# Learned estimates of DFT results for real and hypothetical materials

| Formula | Symmetry | Method | Plasma frequency [eV] |
|---|---|---|---|
| Zr2Pd9In | P4/mmm | ML-DFT-r2SCAN | 3.1 |